a LaP(210) slab (space group Fm-3m) was studied in an ML model of the study of adsorption in HSE06+D4 (starting from r2SCAN's structures), where its energy of adsorption of CO from the D4-corrected HSE06 hybrid functional equals -0.82 eV.